Estimates from a network trained on simulations for possibly hypothetical materials:

compound & space group & system & method & remark & result \\
\hline
hexagonal Ta$_3$Ga$_4$ & P6$_3$/m & (21-30) surface plane & ML-r2SCAN+rVV10 & - & surface formation energy 2.0 J m-2 \\
orthorhombic La$_4$CuN$_2$ & Cmcm & V$_\text{N}^{×}$ center, N-rich & ML-r²SCAN & - & E$_{form}$ 3.3 eV \\
hexagonal Na$_4$P$_3$NO$_{12}$ & P6$_3$ & - & ML-r²SCAN & without LO-TO splitting & highest-frequency Γ mode without LO–TO splitting 1401 1/cm \\
Al$_{0.4375}$Ga$_{0.5625}$As$_{0.9375}$Sb$_{0.0625}$/In$_x$Ga$_{1-x}$As (x = 0.875) heterojunction, pseudomorphic on GaSb(110) & - & - & ML-HSE06 + SOC & this method failed a lab check & band offset VBM(first layer) − VBM(second layer) 0.1 eV \\
rhombohedral Co$_3$TlPbSe$_2$ & R-3m & (0001) surface plane & ML-r2SCAN+rVV10 & - & work function Φ 4.5 eV \\
LaScPdGa & Amm2 & - & ML-r²SCAN & - & Drude plasma energy ħΩ_p 2.9 eV \\
RuO$_2$(110)/1L α-In$_2$Se$_3$ (tetrahedral In down) junction & - & - & ML-r2SCAN+rVV10 with HSE06 band edges & this method failed a lab check & n-type Schottky barrier 1.0 eV \\
Fe$_{62}$P$_{38}$ metallic glass & - & - & ML-r²SCAN & a learned potential made the glass; the modulus is about 15% above a fully relaxed glass's & elastic modulus 156 GPa \\
cubic Ca$_3$MgNi$_2$O$_9$ & Pm-3m & - & ML-r2SCAN+U & - & incompressibility 150 GPa \\
La(111) on Ta3N5(110) (pseudobrookite structure) & - & - & ML-r2SCAN+rVV10 & this method failed a lab check & interfacial work of separation 2.4 J m-2 \\
WB(001)/SnS(100) stack & - & - & ML-r2SCAN+rVV10 & this method failed a lab check & interfacial work of separation 1.0 J m-2 \\
monoclinic AlVO$_3$ & P2$_1$ & - & ML-r2SCAN+rVV10, averaged at 300 K & - & average hole effective mass 8 m_0 \\
TaSi2 on α-Ga2O3(0001) & - & - & ML-r2SCAN with HSE06 band edges & this method failed a lab check & n-type Schottky barrier 0.6 eV \\
Fm-3m YN(100) on P63/mmc WS2(0001) & - & - & ML-r2SCAN+rVV10 with HSE06 band edges & - & band offset VBM(film) − VBM(substrate) 0.8 eV \\
a-Ta$_2$O$_5$-TiO$_2$-Bi$_2$O$_3$ (molar ratio 48.1:45:7) & - & - & ML-r²SCAN & a learned potential made the glass & low-frequency dielectric constant 23 \\
monoclinic Ca$_4$SiN$_4$ & P2$_1$/c & Sm$_\text{Ca}$ center & ML-r2SCAN with HSE06 band edges & further charges may be stable; 4f levels left out & (+/0) thermodynamic transition level above the valence band edge 2.4 eV \\